Estimates, from a fitted model

For each compound: ML-estimated formation enthalpy [eV per atom]; ML-estimated coefficient of linear thermal expansion [10⁻⁶/K]; ML-estimated thermal conductivity k [W/(m K)]; ML-estimated fusion temperature [K]
Rb3VTe4 -0.9 33.0 0.68 910
CrBr4 -0.9 27.0 1.18 610
Zr0.927Nb0.103Se2 -1.4 13.3 3.59 1600
CoH2 0.03 16.3 24.9 870
Rb2NaLaI6 -1.7 34.3 0.444 830
Cs3BiBr3O6F9 -1.4 35.0 0.487 630
Ca5Pb3 -0.61 19.3 1.31 1400
Li1.9Na0.1S -1.5 26.2 6.1 1500
orthorhombic Ca5Au2O8 (F222) -2.3 12.2 3.38 1900
tetragonal Sb3Si5 (I4/mcm) 0.04 10.0 7.8 920
RbH2IO -1.3 32.8 0.94 570
K2CoO2 -1.4 23.3 2.14 1200
TiGa4 -0.33 16.2 30.2 1000
TeBr2 -0.32 32.1 0.97 490
SC3 0.29 20.5 17.1 780
TaAs5O11 -1.7 19.7 1.78 880
CuGe 0.00 16.4 53 730
Ta3Ga2 -0.29 8.0 19.6 2100
Sb2H4CS 0.05 25.1 2.08 460
trigonal SI4 (P31c) 0.07 36.3 0.79 380
La2Yb2Rh2O9 -2.9 8.9 2.87 2100
NaZn2 -0.06 34.5 49.0 700
Pr8Hf6In2O27 -3.6 8.5 1.69 2300
Na2TiO3 -2.7 17.9 2.85 1300
Mo0.85Re0.15 -0.02 5.6 49.3 2600
CoIr3 0.01 8.4 69 2100
Ba2Dy0.15Y0.85Cu3O6.85 -2.1 15.1 5.1 1600
HoFe3B4O12 -2.5 7.0 6.1 1500
Nb5P6 -1.0 7.9 10.5 2000
NaMnH4Cl3O2 -1.4 26.1 1.07 570
Cs0.25Li16.17Si4 -0.23 28.2 1.72 940
PdO3 -0.18 12.4 12.9 850